Estimated by a model fitted to DFT

α-quartz GeO2 in P3121, Ga on Ge's site next to Ti on Ge's site | ML-predicted DFT-HSE06 | binding energy of the complex for Ga_Ge⁰ + Ti_Ge⁰ ⇌ (Ga_Ge-Ti_Ge)⁰ (> 0 is attractive): 0.31 eV
theta-Al₂O₃, manganese–carbon complex (Mn_Al–Cᵢ) | ML-estimated DFT-HSE06 (remark: shallow levels aren't counted) | transition level ε(2+/3+) measured down from the CBM: 6.04 eV
rhombohedral LaAlO₃ in R3̄c, magnesium–molybdenum complex (Mg_Al–Mo_La) | ML-estimated DFT-HSE06 | binding energy of the complex for Mg_Al⁻ + Mo_La²⁻ ⇌ (Mg_Al-Mo_La)³⁻ (> 0 is attractive): -0.11 eV
4H-SiC, nitrogen–copper complex (N_C–Cuᵢ) | ML-estimated DFT-HSE06 (remark: shallow levels aren't counted) | transition level ε(0/2+) measured from the VBM: 1.9 eV
2H-MoS₂ in P6₃/mmc, arsenic–nickel complex (As_Mo–Ni_Mo) | ML-DFT-HSE06 (remark: shallow levels aren't counted) | transition level ε(3-/2-) measured from the VBM: 1.42 eV
monoclinic ZrO2 in P21/c, Ca on Zr's site next to Re on Zr's site | ML-estimated DFT-HSE06 (remark: shallow levels aren't counted) | transition level ε(-/0) measured from the VBM: 3.21 eV
beta-Ga2O3 in C2/m, interstitial Ga next to interstitial Ga | estimated DFT-HSE06 | binding energy of the complex for Gaᵢ³⁺ + Gaᵢ³⁺ ⇌ (Gaᵢ-Gaᵢ)⁶⁺ (> 0 is attractive): -2.08 eV
monoclinic HfO2 in P21/c, Sc on Hf's site next to interstitial vanadium (V, which isn't a vacancy) | ML-estimated DFT-HSE06 | binding energy of the complex for E_F at midgap (> 0 is attractive): 0.85 eV
wurtzite AlN, iron–molybdenum complex (Fe_Al–Mo_Al) | ML-DFT-HSE06 | binding energy of the complex for neutral pair from neutral constituents (> 0 is attractive): 0.81 eV
wurtzite GaN in P6₃mc, manganese–antimony complex (Mn_Ga–Sb_Ga) | ML-estimated DFT-HSE06 (remark: shallow levels aren't counted) | transition level ε(2+/3+) measured from the VBM: 0.05 eV
ZB InP, lithium–phosphorus complex (Liᵢ–Pᵢ) | estimated DFT-HSE06 | binding energy of the complex for Liᵢ⁺ + Pᵢ⁻ ⇌ (Liᵢ-Pᵢ)⁰ (> 0 is attractive): 0.83 eV
InGaZnO₄ in P2/m, iron–nitrogen complex (Fe_In–N_O), an ordered alloy | ML-predicted DFT-HSE06 | binding energy of the complex for E_F at the CBM (> 0 is attractive): -0.34 eV